Properties predicted by machine learning for possibly hypothetical materials (not simulated directly)

tetragonal MnSi₂Zr (space group P4/nmm, #129) by ML-DFT (r2SCAN) -> intensity reflection coefficient at 450 nm 49.1 %
tetragonal AlB₄Nb₅Ru₁₀ (space group P4/m, #83) by ML-DFT (r2SCAN) -> electronic DOS at the Fermi energy 0.294 per eV per atom
tetragonal Ta₃Te₂ (space group I4/mmm, #139) by ML-r2SCAN+rVV10 -> vibrational free energy at 200 K -5.0 meV atom⁻¹
V4Cr2Ga4NiAu (space group I-4m2) by ML-DFT (r2SCAN) -> shear wave velocity 2.97 km/s